We used a machine-learned model to estimate what the named method would give for every value below; these are not calculations or measurements. Some random noise has been added.

Our ML-HSE06 estimate of the binding energy for the 1NN complex of S at a site normally held by O with a single Au interstitial in rutile SnO2 (remark: all defects neutral) is 0.8 eV.
Turning to a single Au interstitial sitting between the amorphous Hf2La2O7 film and the Si(001) surface (remark: an idealized interface; a learned potential made the glass), the ML-r2SCAN segregation energy per atom (most stable interface position minus a position inside the semiconductor) amounts to -1.67 eV.
The ML-HSE06 prediction for the interstitial binding energy (relative to the existing neutral cluster and a distant neutral interstitial, positive if bound) of an extra O atom between lattice sites added to a single MgV defect in silicon is about 2.48 eV.
For GaP (F-43m) with substitutional Br on the P site sitting right next to a single Br atom replacing P, ML-HSE06 gives the pair binding energy (neutral charge states, negative if unbound) as about 0.03 eV.
In the case of Sb on the Si sublattice at the interface that Si(001) forms with amorphous SiO1.22N0.52 (remark: an idealized interface; a learned potential made the glass), the interfacial segregation energy from ML-r2SCAN is -0.5 eV.
Note on the GdSi2/Si(110) interface with one Au atom in an interstitial position (remark: an idealized interface): best-site segregation energy (interface minus semiconductor interior) with ML-r2SCAN is -4.0 eV.
Question: For substitutional Te in the first coordination shell of Pd on a host lattice site in Si (Fd-3m), what is the neutral-pair binding energy in ML-HSE06? Answer: 2.4 eV.
ML-HSE06 pairing energy (isolated neutral defects minus neutral pair, positive if bound) for the 1NN complex of the Nb_Si substitutional defect with H at a site normally held by Si in SiGe, ordered as zinc blende (the real alloy is random): about 2.1 eV.
ML-r2SCAN+rVV10 predicts the relaxed separation work for Sr(001) on rock salt-type ZrC(001) with S at an areal density of 12.5 nm^-2 where the two meet (remark: this method has passed no lab check, and failed one on pairs that react) to be about 0.1 J/m².
The ML-HSE06 result for the association energy (energy released on pairing, with all species neutral) of a complex of the vanadium interstitial and one O atom in place of a host Ge atom at nearest-neighbour separation in SiGe (F-43m) is 2.43 eV.
Q: What is the ML-r2SCAN+rVV10 relaxed work of separation (cost per unit area of detaching the film, with the impurity on the more favourable face) for the Ru(0001)/O-ended delafossite-type PdCoO2(0001) junction incorporating Al at 6.3 atoms per nm² (remark: this method has passed no lab check, and failed one on pairs that react)? A: about 3.59 J/m2.
According to ML-HSE06, the binding energy (separated minus paired, all defects neutral) for substitutional Sc immediately neighbouring Sr substituting for Si in Si equals 3.0 eV.
Going by ML-HSE06, the neutral binding energy (referenced to the two isolated neutral defects, positive if pairing is favoured) for Pd at an interstitial site and Ga occupying one Ge site side by side in SiGe (F-43m) should be about 1.1 eV.
Result for C occupying one Y site and an interstitial Nb atom side by side in bixbyite Y2O3 (remark: all defects neutral), ML-HSE06 level, binding energy: about 6.6 eV.
